compound  symmetry  case  functional  surface energy σ [J m⁻²]
KLiSe  Cmcm, no. 63  (110) face  ML-r2SCAN+rVV10  0.41